crystal	symmetry	system	functional	result
Rh3InSn2	P6/mmm	(0001) surface	ML-r2SCAN	E_ads(F) from r2SCAN -0.41 eV
NaTa3Ga3Ir3	P-62m, #189	(10-10)-oriented surface	ML-r2SCAN	ΔE_ads(CO) at the r²SCAN level -2.38 eV